Approximate values: calculated results with some random noise added.

Using approximate r²SCAN with HSE06 band edges, we find that the n-type Schottky barrier height for TiPt₈ on top of Si(111) (remark: this method failed its lab check) is 0.44 eV.
For TaPd2 on GaN(10-10) (remark: this method failed its lab check), the approximate r²SCAN with HSE06 band edges n-type Schottky barrier height is about 0.91 eV.
The short answer is that the approximate r²SCAN with HSE06 band edges n-type Schottky barrier height for HfGa₃ on top of ZnO(0001̄) (remark: this method failed its lab check) is about 0.4 eV.
The entry for Ti3Cu4 on Ga2AsP(110) (remark: this method failed its lab check) records the approximate r²SCAN with HSE06 band edges n-type Schottky barrier height as about 1.2 eV.
Based on approximate r²SCAN+rVV10 with HSE06 band edges, the n-type Schottky barrier height for the Hf₃AlN(001)/SrN₆(001) interface (remark: this method failed a lab check: a barrier's change between two metals on one substrate) is estimated at about 1.70 eV.
Question: For TaN on top of ZnO(0001) (remark: this method failed its lab check), what is the n-type Schottky barrier height in approximate r²SCAN with HSE06 band edges? Answer: 0.17 eV.
The approximate r²SCAN with HSE06 band edges result for the n-type Schottky barrier height of Gd₃Si₅ on top of AlSb(110) (remark: this method failed a lab check: a barrier's change between two contacts on one III–V crystal; this method failed a lab check: a barrier's change between two nitrides or other such compounds on Si or Ge; 4f levels left out) is about 1.0 eV.
With approximate r²SCAN with HSE06 band edges, the n-type Schottky barrier height for W on CdS(10-10) (remark: this method failed a lab check: a barrier's change between two contacts on one III–V crystal; this method failed a lab check: a barrier's change between two nitrides or other such compounds on Si or Ge) is about -0.1 eV.
Question: For PtAl2 on InGaP2(001) (remark: this method failed its lab check), what is the n-type Schottky barrier height in approximate r²SCAN with HSE06 band edges? Answer: about 1.33 eV.
The table lists the approximate r²SCAN with hybrid band edges barrier height for electrons going from 4H-SiC to Dy₀.₆Ga₀.₄O₁.₅ for amorphous Dy0.6Ga0.4O1.5 on 4H-SiC (remark: a learned potential made the glass; this method failed a lab check: barrier for electrons; 4f levels left out) as -0.09 eV.
[approximate r²SCAN+rVV10 with HSE06 band edges] The n-type Schottky barrier height for the WN(101̄0)/InGaSb₂(001) [zincblende (100)] interface (remark: this method failed a lab check: a barrier's change between two metals on one substrate) is 0.61 eV.
